Estimates, from a fitted model

# ML-estimated formation energy [eV per atom]; ML-estimated mean atomic volume [Å^3]; ML-estimated shear modulus [gigapascals]
SnB₇ is 0.03, 9.65, 113
BiSb₀.₁₄₇Ge₀.₀₀₃ is 0.00, 34.6, 13.3
Se3Rh2 (Pbcn) is -0.46, 17.84, 58
ErBrO is -3.28, 20.0, 27.4
La₇Zr₃Rh₃W₆ is -0.20, 23.3, 28.4
AgPO₂ is -1.51, 13.95, 17.9
TlSn3Cl13 is -1.12, 30.7, 5.9
IrPbO4 is -0.89, 13.52, 34.7
TeAg₂Cl₆ is -0.66, 25.7, 7.1
AlPS₂Cl₄ is -1.07, 27.1, 5.7
Fe1.01O0.7S0.3 is -1.13, 11.94, 47.3
Fe2Sn2S7 is -0.51, 20.6, 25.3
Dy₅Sb₃ is -1.11, 27.2, 38.1
AgO3 is 0.13, 13.10, 18.2
CsAuI₄ is -0.66, 42.5, 5.5
SrHfSi₂O₇ is -3.45, 13.08, 60
Lu₃ScTe₆ is -1.45, 30.9, 24.7
Co₂.₉₁Ni₀.₀₉O₄ is -1.35, 9.40, 74
Dy2Cr6O21 is -2.06, 14.95, 19.8
Mn4Sc is -0.18, 14.28, 66
Br₅Ga₂ is -1.05, 32.6, 5.6
ZrCo7P4Br6 is -0.73, 18.98, 26.2
La4Au3 is -0.73, 28.6, 15.4
Na₂CF₃ is -2.31, 13.18, 15.5